Cu2Y3Sb4 [#12] | ML-r2SCAN meta-GGA | plasma frequency: 2.94 eV